Estimates, from a fitted model

# ML-estimated Debye temperature [kelvin]; ML-estimated formation enthalpy [eV/atom]
Ga0.95In0.05Se: 209 -0.83
CdFe3C: 401 0.10
Ho1 Pb1 Si1: 216 -0.58
B10 Nd3 Rh29 Si4: 363 -0.62
Sr$_2$CuTe$_{0.82}$W$_{0.18}$O$_6$: 395 -2.22
CrSbSe2: 208 -0.50
Ni7Si3: 438 -0.47
V$_{0.36}$Ir$_{0.58}$Se$_{1.95}$S$_{0.05}$ (space group Pa$\bar{3}$, no. 205): 226 -0.52